ML-r2SCAN meta-GGA predicts that the (101) surface of Ta3Ga2 (P4/mbm) has a specific surface energy of 2.69 J m⁻².

ML-r2SCAN meta-GGA predicts that Mo₅ZnSi₂(001) (No. 115) has a specific surface energy of 2.58 J m⁻².

ML-r2SCAN meta-GGA gives Ge₄P₆N₁₂Te(100) (No. 1) a specific surface energy of 1.05 J m⁻².

ML-r2SCAN meta-GGA gives GaFeMg(112) (No. 91) a specific surface energy of 1.32 J m⁻².